{"compound": "HgTmKS3", "space_group": "Cmcm, No. 63", "method": "ML-HSE06 hybrid DFT", "remark": "4f levels left out", "estimated band gap [eV]": 2.82}
{"compound": "BiHS2O6", "space_group": "Cc, No. 9", "method": "ML-DD-r2SCANH with spin-orbit coupling", "estimated band gap [eV]": 5.96}
{"compound": "NpCr3Tl3S8", "space_group": "R-3m, No. 166", "method": "ML-HSE06 hybrid DFT", "estimated band gap [eV]": 0.96}
{"compound": "N9H10CoO9", "space_group": "P-1, No. 2", "method": "ML-HSE06 hybrid DFT", "estimated band gap [eV]": 3.32}
{"compound": "Sc5AsSe5", "space_group": "C2/m, No. 12", "method": "ML-HSE06 hybrid DFT", "estimated band gap [eV]": 0.00}
{"compound": "RhLuO3", "space_group": "P-1, No. 2", "method": "ML-HSE06 hybrid DFT", "estimated band gap [eV]": 2.78}
{"compound": "Zr6PtO", "space_group": "P-1", "method": "ML-HSE06 hybrid DFT", "estimated band gap [eV]": 0.00}
{"compound": "Zn3MnVN4", "space_group": "P-4", "method": "ML-HSE06 hybrid DFT", "estimated band gap [eV]": 0.00}
{"compound": "CuAg2AsS4", "space_group": "Pmn2_1, No. 31", "method": "ML-HSE06 hybrid DFT", "estimated band gap [eV]": 1.19}
{"compound": "NaBrO4·3H2O", "space_group": "P6_3mc, No. 186", "method": "ML-HSE06 hybrid DFT", "estimated band gap [eV]": 5.54}
{"compound": "MoBi32Ga16Mg14Th", "space_group": "Cc, No. 9", "method": "ML-HSE06 hybrid DFT", "estimated band gap [eV]": 0.12}
{"compound": "TaMnSe4", "space_group": "P2/m, No. 10", "method": "ML-HSE06 hybrid DFT", "estimated band gap [eV]": 0.00}
{"compound": "Mo11V6Zr7HfO53", "space_group": "P-1, No. 2", "method": "ML-HSE06 hybrid DFT", "estimated band gap [eV]": 1.35}
{"compound": "Ge2H2S3", "space_group": "P-42_1c, No. 114", "method": "ML-HSE06+D3", "estimated band gap [eV]": 3.65}
{"compound": "InLi3Rb2O4", "space_group": "Ibam, No. 72", "method": "ML-HSE06 hybrid DFT", "estimated band gap [eV]": 4.32}
{"compound": "PdRhMn2", "space_group": "Cmmm, No. 65", "method": "ML-HSE06 hybrid DFT", "estimated band gap [eV]": 0.00}